Task: estimate the ML-DFT-r2SCAN result for SrY₂(P₂O₇)₂(1̄12) surface (P1̄) (from the bulk band edges).
Answer: E_vac − E_VBM 8.04 eV

Q: What does ML-r²SCAN+rVV10 give for Sc7BiS5 (Cmcm)?
A: The G is 50 GPa.

Q: What does ML-r²SCAN+rVV10 give for Ca₂GeSe₃(011) surface (Cm)?
A: The surface energy per unit area is 0.53 J m⁻².

Task: estimate the ML-DFT-r2SCAN result for Zr₅Ge₆(021) surface (Cmmm).
Answer: WF 4.08 eV

Q: What does ML-HSE06 + spin-orbit coupling give for the AlP₀.₂₅Sb₀.₇₅/In₀.₀₆₂₅Ga₀.₉₃₇₅P₀.₃₇₅Sb₀.₆₂₅ heterojunction grown on InAs(001) (remark: this method failed a lab check)?
A: The VBO (first layer relative to the second layer) is -0.41 eV.

Task: estimate the ML-r²SCAN+rVV10 result for a C (100) (Fd3̄m)/CuAlS₂ (101) (I4̄2d) stack (remark: this method failed a lab check).
Answer: work of interfacial separation 1.82 J m⁻²

Task: estimate the ML-DFT-r2SCAN result for Bi₂VBO₆(011) surface (Pnma).
Answer: surface energy per unit area 0.60 J m⁻²

Q: What does ML-DFT-r2SCAN give for Ti₃₆SnSi₁₇C₁₈ (P6̄m2)?
A: The G is 121 GPa.